Crystal & Space group & Method & Solar absorptance of an opaque sample [%] \\
\hline
Ti2NiPdCu2In2 & P-4m2 & ML-r²SCAN & 48.8 \\
La$_{7}$Ca & Fm$\bar{3}$m, No. 225 & ML-r²SCAN & 28.2 \\
WPt$_{4}$Ru$_{2}$Ni & P4/mmm, No. 123 & ML-r²SCAN & 27.7 \\
In$_{2}$ZnRu$_{2}$RhBa$_{3}$ & Amm2, No. 38 & ML-r²SCAN & 43.8 \\
Rh$_{3}$Pt$_{18}$Ir$_{3}$Sn$_{6}$Lu$_{10}$ & C2/m, No. 12 & ML-r²SCAN & 42.8 \\
ErTa$_{2}$Ti$_{2}$P$_{12}$Ru$_{4}$ & P6$_{3}$mc, No. 186 & ML-r²SCAN & 49.7 \\
Zn6PtPd2 & P-62m & ML-r²SCAN & 27.3 \\
Au$_{3}$Ni$_{2}$Y & Cm, No. 8 & ML-r²SCAN & 39.6 \\
VDyGe & Pnma, No. 62 & ML-r²SCAN & 52.3 \\
BiPt$_{5}$Mn & P4/mmm, No. 123 & ML-r²SCAN & 32.5 \\
IrSn$_{3}$Sc$_{3}$Hf$_{6}$C$_{7}$ & P6$_{3}$/mmc, No. 194 & ML-r²SCAN & 47.7 \\
CuNiCo & P4/nmm, No. 129 & ML-r²SCAN & 28.1 \\
Zn$_{2}$Ru$_{2}$LaC & P4/mmm, No. 123 & ML-r²SCAN & 47.2 \\
Mg2Pt2Ge & C2/c & ML-r²SCAN & 41.0 \\
SnFe$_{2}$Ca$_{8}$ & C2/m, No. 12 & ML-r²SCAN & 45.4 \\
Al$_{3}$Nb$_{5}$C & P6$_{3}$/mcm, No. 193 & ML-r²SCAN & 42.4 \\
Co$_{6}$ZnAl$_{17}$Sr$_{12}$ & I$\bar{4}$m2, No. 119 & ML-r²SCAN & 44.6 \\
SnZn$_{2}$Mg$_{6}$ & Immm, No. 71 & ML-r²SCAN & 20.5 \\
ScCoLa & Imma, No. 74 & ML-r²SCAN & 40.9 \\
Nb$_{3}$ScLa$_{3}$O$_{8}$ & R$\bar{3}$m, No. 166 & ML-r²SCAN & 56.2 \\
BaZnPd2As2 & P-3m1 & ML-r²SCAN & 48.4 \\
Ag$_{2}$Sb$_{4}$Ga$_{3}$Si & P$\bar{4}$m2, No. 115 & ML-r²SCAN & 48.0 \\
La$_{6}$Mg$_{6}$Ca & Immm, No. 71 & ML-r²SCAN & 33.0 \\
Pd$_{2}$YN$_{2}$ & I4/mmm, No. 139 & ML-r²SCAN & 51.1 \\
Fe2Rh3Pt & Cmcm & ML-r²SCAN & 30.4 \\
La3PtAl3 & C2/m & ML-r²SCAN & 41.2 \\
IrNiBaP$_{2}$ & Cmce, No. 64 & ML-r²SCAN & 52.7 \\
Ba5MgPd4 & P4/mmm & ML-r²SCAN & 51.4 \\
La2AuBi4 & P-4m2 & ML-r2SCAN+rVV10 & 43.3 \\
Zn$_{14}$Mn$_{2}$Zr & P$\bar{6}$2m, No. 189 & ML-r²SCAN & 35.5 \\
Ga$_{2}$AuIn$_{8}$ & C2/m, No. 12 & ML-r²SCAN & 14.7 \\
Ca2Zn3Sb2PtS2 & Cmce & ML-r²SCAN & 59.4 \\